Learned estimates of DFT results for possibly hypothetical materials

* Pa₄Na₃LiO₁₂ (No. 204): ML-r²SCAN+SOC r2SCAN gap with the coupling 3.1 eV
* Sm₂OSe₂ (No. 72): ML-r²SCAN+SOC (remark: 4f levels left out) r2SCAN gap with the coupling 0.9 eV
* NaRb₂H₃ (No. 160): ML-r²SCAN+SOC r2SCAN gap with the coupling 3.6 eV
* Ga₆Tl₁₂Te₈I₅Cl₉ (No. 85): ML-r²SCAN+SOC r2SCAN gap with the coupling 1.6 eV
* Zn₂SeO₄ (No. 15): ML-r²SCAN+SOC r2SCAN gap with the coupling 3.5 eV
* CsPoF₅ (No. 62): ML-r²SCAN+SOC r2SCAN gap with the coupling 4.5 eV
* K2MnCl2F2 (Cmce): ML-r²SCAN+SOC r2SCAN gap with the coupling 4.3 eV
* LiAsV₂O₈ (No. 147): ML-r²SCAN+SOC r2SCAN gap with the coupling 3.0 eV